A fitted model's guesses for materials that may not exist (not simulated directly):

We ran ML-r2SCAN meta-GGA on monoclinic Bi2ScRhO6 (P2_1/c) and found that its hole effective mass m_p* is 2.1 m0.